Machine-learning estimates for possibly hypothetical materials (not first-principles results).

Fe5SiB2 in I4/mcm, (001) surface
functional: ML-RPBE
energy of sulfur adsorption with the revised Perdew–Burke–Ernzerhof (RPBE) functional: -1.97 eV

cubic PaBe3 (111) surface in Pm-3m, No. 221
functional: an ML model of the study of adsorption in HSE06+D4 (starting from r2SCAN's structures)
H adsorption energy (HSE06+D4): -0.95 eV

tetragonal Ga6CuPrN2 (100) surface in P4/mmm, No. 123
functional: ML-r2SCAN meta-GGA
fluorine adsorption energy calculated with the r²SCAN functional: -1.59 eV

orthorhombic CaOs2SiC (112) surface in Cmcm, No. 63
functional: ML-RPBE
energy of hydrogen adsorption with the revised Perdew–Burke–Ernzerhof (RPBE) functional: -0.75 eV

tetragonal strontium digermanide (111) surface in P4/mbm, No. 127
functional: ML-RPBE
adsorption energy of CH3 calculated with the RPBE functional: 0.71 eV

ilmenite cobalt(II) titanate (10-14) surface
functional: ML-RPBE
adsorption energy of OH calculated with the RPBE functional: 0.49 eV

orthorhombic CaNi3O6 (001) surface in Cmmm, No. 65
functional: ML-r2SCAN meta-GGA
hydrogen adsorption energy calculated with the r²SCAN functional: -1.92 eV

BaGe6 in R-3m, (0001) surface
functional: ML-BEEF-vdW, on RPBE's structures
CO adsorption energy (BEEF-vdW): -0.43 eV

monoclinic PtTeSe (110) surface in P2_1/m, No. 11
functional: ML-r2SCAN meta-GGA
ΔE_ads(OH) at the r²SCAN level: 0.68 eV

cubic manganese gallium nitride (210) surface in Pm-3m, No. 221
functional: ML-r2SCAN meta-GGA
chlorine adsorption energy calculated with the r²SCAN functional: -1.68 eV

orthorhombic Lu2Ni2Sr (001) surface in Immm, No. 71
functional: ML-RPBE
energy of hydrogen adsorption with the revised Perdew–Burke–Ernzerhof (RPBE) functional: -0.50 eV

hexagonal FeBi (0001) surface in P6/mmm, No. 191
functional: ML-r2SCAN meta-GGA
oxygen adsorption energy calculated with the r²SCAN functional: -0.17 eV